Estimated by a model fitted to DFT

At the surrogate DFT-HSE06 level, a defect pair of a Ti-for-Hf substitution and interstitial Mn in ferroelectric orthorhombic hafnium oxide (remark: shallow levels aren't counted) shows a transition level below conduction band (+4/+3) of 4.67 eV.
At the surrogate DFT-HSE06 level, a defect pair of a substitutional Li atom and interstitial C in carbon (C) (Fd3̄m) (remark: shallow levels aren't counted) shows a transition level above valence band (+1/0) of 2.75 eV.
At the ML-estimated DFT-HSE06 level, a defect pair of a Be-for-In substitution and a Zr-for-In substitution in c-indium oxide shows a binding energy (positive if they attract) (between neutral defects) of 1.99 eV.
At the estimated DFT-HSE06 level, Te on Se's site next to Ti on W's site in 2H-WSe2 (P63/mmc) (remark: shallow levels aren't counted) shows a transition level above valence band (-1/-2) of 0.73 eV.
At the estimated DFT-HSE06 level, a defect pair of a Na-for-Ga substitution and a Zn-for-Ga substitution in ZB gallium arsenide (remark: shallow levels aren't counted) shows a transition level above valence band (0/-1) of 0.13 eV.
According to ML-estimated DFT-HSE06, Taᵢ migration in zircon-type hafnium silicate (q = +3) has a migration barrier of 1 eV.
According to ML-estimated DFT-HSE06, a defect pair of an As-for-Sn substitution and a Si-for-Sn substitution in rutile tin dioxide (P4₂/mnm) (remark: shallow levels aren't counted) has a transition level above valence band (+1/-1) of 2.78 eV.
At the surrogate DFT-HSE06 level, a defect pair of an As-for-Ge substitution and a missing Si atom in zinc-blende GeSi (atomically ordered alloy) (remark: shallow levels aren't counted) shows a transition level above valence band (-1/-2) of 0.86 eV.
According to ML-predicted DFT-r2SCAN, Fᵢ migration in orthorhombic nickel monosilicide has a migration barrier of 0.74 eV.
At the ML-DFT-HSE06 level, a defect pair of a Ge-for-Al substitution and a Sn-for-Al substitution in cubic aluminum arsenide (remark: shallow levels aren't counted) shows a transition level above valence band (+1/0) of 2.07 eV.
According to ML-predicted DFT-r2SCAN, Nᵢ migration in cuprite cuprous oxide (q = +1) has a migration barrier of 1.12 eV.
At the estimated DFT-HSE06 level, a defect pair of a Br-for-O substitution and an I-for-O substitution in low quartz (silica) shows a binding energy (positive if they attract) (Fermi level at the conduction band's bottom) of 0.77 eV.